At the ML-r2SCAN meta-GGA level, Ga2Pd5Pt7Au13 (I-42m) shows a cohesive energy per atom with spin-orbit coupling (SOC) of 4.17 eV per atom.

According to ML-r2SCAN+rVV10, the cobalt manganese telluride Co2MnTe6 (No. 12) has a cohesive energy per atom with spin-orbit coupling (SOC) of 3.22 eV per atom.

At the ML-r2SCAN meta-GGA level, Hf4C3Fe (No. 47) shows a cohesive energy per atom with spin-orbit coupling (SOC) of 7.18 eV per atom.

According to ML-r2SCAN meta-GGA, the barium protactinium oxide Ba2Pa2O7 (No. 227) has a cohesive energy per atom with spin-orbit coupling (SOC) of 6.85 eV per atom.

According to ML-r2SCAN meta-GGA, intermetallic NbV8W3 (No. 156) has a cohesive energy per atom with spin-orbit coupling (SOC) of 5.57 eV per atom.

At the ML-r2SCAN meta-GGA level, intermetallic Hf2NbSc9 (No. 129) shows a cohesive energy per atom with spin-orbit coupling (SOC) of 4.44 eV per atom.

According to ML-r2SCAN meta-GGA, intermetallic Rh8Co2Sn (No. 12) has a cohesive energy per atom with spin-orbit coupling (SOC) of 4.99 eV per atom.

According to ML-r2SCAN+rVV10, the cesium sodium indium chloride CsNa2InCl6 (No. 146) has a cohesive energy per atom with spin-orbit coupling (SOC) of 3.24 eV per atom.

According to ML-r2SCAN meta-GGA, Ba20Y10Be2Ni3Ag3Ge2 (Amm2) has a cohesive energy per atom with spin-orbit coupling (SOC) of 3.11 eV per atom.

According to ML-r2SCAN meta-GGA, intermetallic ScHfRuSn (No. 99) has a cohesive energy per atom with spin-orbit coupling (SOC) of 5.42 eV per atom.

According to ML-r2SCAN meta-GGA, Ba15Hf5Nb15C16N24 (No. 166) has a cohesive energy per atom with spin-orbit coupling (SOC) of 6.27 eV per atom.

According to ML-r2SCAN+rVV10, SbH4VO4F6 (C2/c) has a cohesive energy per atom with spin-orbit coupling (SOC) of 4.14 eV per atom.

At the ML-r2SCAN+rVV10 level, intermetallic Sr2SnBi4 (No. 115) shows a cohesive energy per atom with spin-orbit coupling (SOC) of 2.67 eV per atom.

According to ML-r2SCAN meta-GGA, the tantalum vanadium gallium carbide TaVGaC (No. 187) has a cohesive energy per atom with spin-orbit coupling (SOC) of 6.24 eV per atom.

At the ML-r2SCAN meta-GGA level, Sr2Zr4Fe6Ni9Ge3 (Fmmm) shows a cohesive energy per atom with spin-orbit coupling (SOC) of 4.71 eV per atom.

At the ML-r2SCAN meta-GGA level, C5H4CuNS (P3) shows a cohesive energy per atom with spin-orbit coupling (SOC) of 4.93 eV per atom.

At the ML-r2SCAN meta-GGA level, the magnesium yttrium carbide MgY5C6 (No. 12) shows a cohesive energy per atom with spin-orbit coupling (SOC) of 6.07 eV per atom.

At the ML-r2SCAN meta-GGA level, Sr2ReO3Cl (No. 63) shows a cohesive energy per atom with spin-orbit coupling (SOC) of 5.50 eV per atom.

According to ML-r2SCAN meta-GGA, the cerium antimonide Ce3Sb (No. 139) has a cohesive energy per atom with spin-orbit coupling (SOC) of 4.19 eV per atom.

According to ML-r2SCAN meta-GGA, Mn11Nb2GePt8Rh (No. 129) has a cohesive energy per atom with spin-orbit coupling (SOC) of 4.89 eV per atom.

At the ML-r2SCAN+rVV10 level, Cs2PtI2Br4 (No. 139) shows a cohesive energy per atom with spin-orbit coupling (SOC) of 2.78 eV per atom.

At the ML-r2SCAN meta-GGA level, the barium gold indium phosphide Ba2Au6InP (No. 166) shows a cohesive energy per atom with spin-orbit coupling (SOC) of 3.70 eV per atom.

At the ML-r2SCAN meta-GGA level, the strontium zinc platinum oxide Sr3ZnPtO6 (No. 15) shows a cohesive energy per atom with spin-orbit coupling (SOC) of 4.92 eV per atom.

At the ML-r2SCAN meta-GGA level, the platinum zinc phosphide Pt2ZnP2 (No. 127) shows a cohesive energy per atom with spin-orbit coupling (SOC) of 4.11 eV per atom.